Mg3Sc15Cr2Fe4 in #140 | ML-r²SCAN | crystallographic density D_x 3.46 g/cm3
Y2W3O12 in #167, Ga_{i} center | ML-r2SCAN, against HSE06's band edges | depth ΔE of the deepest defect level from the closer of E_c and E_v 2.14 eV